Formula & Symmetry & Theory & Predicted E$_{gap}$ [eV] \\
\hline
AlNbO4 & Cmmm & ML-HSE06 & 2.93 \\
tetragonal Hf$_5$Zr$_5$GaAgRu$_{12}$ & P$\bar{4}$m2 & ML-HSE06 & 0.00 \\